Surrogate-model predictions

ML-predicted r2SCAN gives interstitial Sn diffusion in SiC [F-43m] (3C, charge +1) a migration enthalpy of 3.27 eV.
ML-HSE06 gives P migration by the interstitial mechanism in WS2 [P63/mmc] (bulk 2H, charge +3) a kinetic barrier to long-range diffusion of 1.32 eV.
estimated r2SCAN predicts that manganese migration by the interstitial mechanism in InP [F-43m] (zinc-blende, charge 0) has a diffusion barrier of 0.65 eV.
ML-predicted r2SCAN gives Zr migration by the interstitial mechanism in Sc2O3 [Ia-3] (bixbyite, charge +4) a rate-limiting migration barrier of 2.38 eV.
ML-estimated r2SCAN predicts that Cu_int(+2) in Si2N2O (orthorhombic) has an energy barrier for diffusion (excluding formation) of 0.51 eV.
ML-predicted r2SCAN predicts that Mn_i [-1] in Si (diamond-cubic) has a migration barrier of 0.75 eV.
estimated HSE06 gives vacancy-mediated Ag_B (V_B partner) with charge -1 in zinc-blende BAs a hopping barrier for long-range diffusion of 3.69 eV.
ML-r2SCAN predicts that B migration by the vacancy mechanism in Ta [Im-3m] (bcc, on Ta's site, paired with a vacancy of Ta) has a migration energy of 1.19 eV.
ML-r2SCAN gives the -2 state of interstitial S atoms in zinc-blende ZnSe a migration barrier of 1.16 eV.
estimated r2SCAN gives diffusing N interstitials with charge +1 in ZrSiO4 [I41/amd] (zircon-type) a migration energy of 1.76 eV.
ML-predicted r2SCAN gives Mg(i)(0) in Al2O3 [R-3c] (corundum) a migration energy of 1.96 eV.
estimated HSE06 gives mobile interstitial Ta [+5] in La2O3 (hexagonal) a hopping barrier for long-range diffusion of 1.76 eV.
surrogate r2SCAN predicts that the +1 state of the Co interstitial in YF3 [Pnma] (orthorhombic) has an energy barrier for diffusion (excluding formation) of 1.34 eV.
ML-estimated DFT-HSE06 gives vanadium migration by the interstitial mechanism in ZnS [F-43m] (zinc-blende, charge 0) a migration barrier of 1.08 eV.
estimated HSE06 predicts that migration of interstitial Cd in SnO2 [P42/mnm] (rutile, charge +2) has a migration enthalpy of 0.17 eV.
estimated r2SCAN gives the Cd_C-V_C pair in TiC (rock-salt) a rate-limiting migration barrier of 4.64 eV.